Every entry in this file is a machine-learned estimate of what the listed functional would return, not a calculated or measured result. Some random noise has been added.

The neutral complex binding energy for the F-on-O substitution directly beside vanadium at an interstitial site in crystalline InGaZnO4, with Ga and Zn ordered in rows, according to ML-predicted HSE06, is about -0.6 eV.
The ML-predicted HSE06 value of the binding energy (cost of moving the two defects far apart, all species neutral) for a complex of substitutional Ga on the C site and a substitutional Hf atom at nearest-neighbour separation in C is 0.6 eV.
For the relaxed work of separation (impurity left on the energetically preferred surface) of a layer of Sn(100) on a substrate of tetragonal zirconia-type ZrO2(001) with O at an areal density of 12.0 nm^-2 sandwiched between them (remark: not checked against measurements), ML-predicted r2SCAN yields 0.6 J/m².
Entry for the Cr interstitial bound to a complex of one vacancy and three Zn on adjoining lattice sites in Si (remark: all defects neutral): ML-predicted HSE06 binding energy of the added interstitial = 2.0 eV.
For a system consisting of the nearest-neighbour configuration of N at a site normally held by Ge and an interstitial Zn atom in Ge (remark: all defects neutral), the ML-predicted HSE06 defect-pair binding energy is about 2.54 eV.
Turning to one Re atom in place of a host Mo atom next to Ta substituting for Mo in monolayer MoSe2, the ML-predicted HSE06 binding energy (cost of moving the two defects far apart, all species neutral) amounts to about 0.74 eV.
In the case of Al(111) deposited over Cl at 0.43 monolayer coverage on HfO2(101) (tetragonal zirconia structure) (remark: not checked against measurements), the work of separation from ML-predicted r2SCAN is 0.9 J/m2.
